Predictions of a model fitted to DFT for materials that may not exist

Compound  Method  Remark  Ideal work of separation with unrelaxed surfaces [J/m²]
Ta$_{3}$Ir gate on HfO$_{2}$  ML-r²SCAN  a learned potential made the glass  3.4
CrGa$_{3}$ gate on Al$_{2}$O$_{3}$  ML-r²SCAN  a learned potential made the glass  0.7
BaNb gate on ZrO$_{2}$, with 2 interfacial O atoms per nm²  ML-r²SCAN  a learned potential made the glass  3.0
crystalline LuTc gate on ZrO$_{2}$, with 2 interfacial O atoms per nm²  ML-r²SCAN  a learned potential made the glass  4.7
Y3N on amorphous ZrO2  ML-r²SCAN  a learned potential made the glass  4.4
crystalline Zn3MoN4 on amorphous Al2O3  ML-r²SCAN  a learned potential made the glass  1.6
crystalline TaAlC$_{2}$ gate on ZrO$_{2}$, with 4.5 interfacial O atoms per nm²  ML-r²SCAN  a learned potential made the glass  3.8
GaW gate on ZrO$_{2}$  ML-r²SCAN  a learned potential made the glass  1.0
BiCa gate on Al$_{2}$O$_{3}$  ML-r²SCAN  a learned potential made the glass  1.6
Be3Mo on amorphous HfO2  ML-r²SCAN  a learned potential made the glass  3.3
crystalline Nb$_{3}$VN$_{4}$ gate on HfO$_{2}$  ML-r²SCAN  a learned potential made the glass  2.0
crystalline ZrN gate on ZrO$_{2}$, with 7 interfacial O atoms per nm²  ML-r²SCAN  a learned potential made the glass  4.9
crystalline PbAlC$_{2}$ gate on HfO$_{2}$  ML-r²SCAN  a learned potential made the glass  1.8
largely disordered LaMg gate on ZrO$_{2}$  ML-r²SCAN  a learned potential made the glass  3.7
AlPt gate on Al$_{2}$O$_{3}$, with 4.5 interfacial O atoms per nm²  ML-r²SCAN  a learned potential made the glass  3.1
crystalline Co$_{3}$ScN$_{4}$ gate on HfO$_{2}$  ML-r²SCAN  a learned potential made the glass  2.1